Within ML-r2SCAN+rVV10, the (010) facet of Al1 Br4 In1 (#13) is found to have an average surface stress (f_xx + f_yy)/2 (positive in tension) of 0.05 N/m.
Y3GeSe6 (R-3) (at 300 K) was studied in ML-DFT-r2SCAN, where its percentage contribution of tunneling to thermal conductivity equals 12.3.